Source of all values: a machine-learned model estimating the named method's output, not calculations or measurements. Some random noise has been added.

When Pd(111)/BaO-ended cubic perovskite-type BaSnO3(001) with S at 2.9 atoms per nm² between film and substrate (remark: this method failed a lab check: a work of adhesion's change between two substrates) is treated with ML-estimated r2SCAN+rVV10, the interfacial work of separation is 0.87 J/m².
The ML-estimated HSE06 data give the pairing energy (isolated neutral defects minus neutral pair, positive if bound) for the nearest-neighbour pair of substitutional Co on the Ce site and an extra Li atom between lattice sites in fluorite CeO2 as about 3.05 eV.
The ML-estimated HSE06 neutral binding energy (referenced to the two isolated neutral defects, positive if pairing is favoured) for the nearest-neighbour pair of a vacant O site and H occupying one O site in anatase TiO2 is about 0.45 eV.
For the binding energy (energy released when two neutral defects form a neutral pair) of B on the Ge sublattice in the first coordination shell of the Co_Ge substitutional defect in germanium, ML-estimated HSE06 yields 0.2 eV.
For the binding energy of the nearest-neighbour configuration of a single Au interstitial and Pd at an interstitial site in Sc2O3 (Ia-3) (remark: all defects neutral), ML-estimated HSE06 yields 3.3 eV.
Going by ML-estimated r2SCAN, the film-substrate work of separation (including relaxation, with the impurity remaining on the surface where it is more stable) for an interface holding 2.4e14 N atoms per square centimetre between Fe(110) and Ni2B(101) (CuAl2 structure) (remark: not checked against measurements) should be 3.7 J/m².
